Compound, Symmetry, Functional, Result
Au2Cu2Ge, R-3m, ML-r2SCAN meta-GGA, λ at the reflectance dip 489 nm
Sr4Al6WO16, I-4, ML-r2SCAN shifted to the HSE06 gap, estimated excess of the optical onset over the energy gap 0.689 eV
V2Ni2Pt, C2/m, ML-r2SCAN meta-GGA, interband part of Im ε(ω) at a photon energy of 1.25 eV 43.6
Cu2HgInTe4, #121, ML-r2SCAN+rVV10, gravimetric heat capacity at constant volume (298 K) 0.203 J/g·K
TiNbVSn, #47, ML-r2SCAN meta-GGA, maximum spin moment within an atomic sphere 1.72 μB
BeHf6N4, #12, ML-r2SCAN meta-GGA, elastic stiffness C13 124 GPa
BaSn3O4, #190, ML-r2SCAN shifted to the HSE06 gap, photovoltaic efficiency limit of a 0.5 μm film from direct optical transitions 9.1 %
MgAl4Ga3Ag8, #25, ML-r2SCAN meta-GGA, Young's modulus E 75 GPa
K3Sc3PaS8, #166, ML-r2SCAN+rVV10, n-type DOS effective mass 1.03 m_0
Y2Fe2O3S2, #139, ML-r2SCAN and HSE06, high-frequency polarizability α_∞ 19.1 Å³ per formula unit
Mg4Pd3Pt9, #166, ML-r2SCAN meta-GGA, cohesive energy 4.95 eV per atom
Sr2WS4, #111, ML-r2SCAN+rVV10 and r2SCAN, polaron mass for electrons 1.48 m_0